Approximate values from a learned model (not calculations):

When Ru2B3 on β-Ga2O3(100) is calculated with ML-DFT-r2SCAN, the interfacial energy is 1.0 J m-2.
We ran ML-DFT-r2SCAN on VP on AlGaN2(0001) and found that its interfacial energy is 1.3 J m-2.
We ran ML-DFT-r2SCAN on Pd2As on H-terminated diamond(111) and found that its interfacial energy is -0.2 J m-2.
We ran ML-DFT-r2SCAN on CuAl2 on CdS(0001) and found that its interfacial energy is 0.0 J m-2.
When CaPb3 on Si(111) is calculated with ML-DFT-r2SCAN, the interfacial energy is 0.4 J m-2.
When ScIr2 on AlAs(001) is calculated with ML-DFT-r2SCAN, the interfacial energy is 0.5 J m-2.
We ran ML-DFT-r2SCAN on Ti3SiC2 on AlGaN2(0001) and found that its interfacial energy is -1.6 J m-2.
When NiP on AlGaAs2(001) is calculated with ML-DFT-r2SCAN, the interfacial energy is 1.2 J m-2.
When MgCu2 on AlN(10-10) is calculated with ML-DFT-r2SCAN, the interfacial energy is 1.8 J m-2.
When NiSi2 on 6H-SiC(0001) is calculated with ML-DFT-r2SCAN, the interfacial energy is 1.6 J m-2.
We ran ML-DFT-r2SCAN on ScPd on Si(111), with segregated S and found that its interfacial energy is -0.3 J m-2.
We ran ML-DFT-r2SCAN on Dy on ZnO(10-10) and found that its interfacial energy is -7.1 J m-2.